Surrogate-model predictions

At the ML-predicted HSE06 level, a complex of a single Be atom replacing Mg and one P atom in place of a host Mg atom at nearest-neighbour separation in rock-salt MgO shows a defect-pair binding energy for Be_Mg(0) + P_Mg(-1) → Be_Mg–P_Mg(-1) of 1.23 eV.
According to surrogate HSE06, the Sb-on-Ga substitution and a single As atom replacing P on neighbouring sites in zinc-blende GaP [F-43m] has a fixed-charge binding energy for As_P(0) + Sb_Ga(0) → As_P–Sb_Ga(0) of 0.23 eV.
At the ML-estimated HSE06 level, the nearest-neighbour pair of Ge substituting for Si and Pd substituting for Si in 4H-SiC [P63mc] shows a binding energy (positive if they attract) (Ge_Si(0) + Pd_Si(-2) → Ge_Si–Pd_Si(-2)) of -0.11 eV.
At the ML-HSE06 level, the nearest-neighbour pair of the N interstitial and the H interstitial in bulk 2H-MoS2 shows a binding energy (positive if they attract) (Fermi level at the valence band's top) of 0.8 eV.
According to estimated HSE06, the Ca_Zr-In_Zr pair in Hf0.5Zr0.5O2 in hafnia's polar orthorhombic form, with Hf and Zr in alternate (001) planes has a binding energy, neutral complex from neutral partners of 0.66 eV.
At the estimated HSE06 level, a pair made of a vanadium interstitial defect and a Hf-for-In substitution in bixbyite indium oxide shows an E_b (isolated defects minus complex) for Hf_In (q = +1) + vanadium_i (q = +3) ⇌ (Hf_In–vanadium_i) (q = +4) of -1.07 eV.
At the ML-estimated HSE06 level, Al on Zr's site next to Sn on Zr's site in monoclinic ZrO2 shows a binding energy (positive if they attract) (Fermi level at the host's own trapped hole's level) of 0.15 eV.
At the estimated HSE06 level, Ag on Hf's site next to Sc on Hf's site in monoclinic HfO2 shows a binding energy associated with Ag_Hf(-2) + Sc_Hf(-1) → Ag_Hf–Sc_Hf(-3) of -0.17 eV.
According to estimated HSE06, the nearest-neighbour pair of one C atom in an interstitial position and substitutional Sc on the Ga site in wurtzite GaN has a defect-pair binding energy for Sc_Ga(0) + C_i(-1) → Sc_Ga–C_i(-1) of 0.65 eV.
According to ML-predicted HSE06, Ge on Al's site next to interstitial Li in alpha-Al2O3 [R-3c] has a binding energy evaluated at the valence band's top of -0.38 eV.
At the estimated HSE06 level, the F_N substitutional defect in the first coordination shell of substitutional F on the N site in c-BN shows a binding energy of the complex formed via F_N(+1) + F_N(+1) → F_N–F_N(+2) of 0.79 eV.
At the ML-predicted HSE06 level, a complex of the K interstitial and Ge at a site normally held by C at nearest-neighbour separation in diamond shows an equilibrium binding energy at mid-gap of -0.18 eV.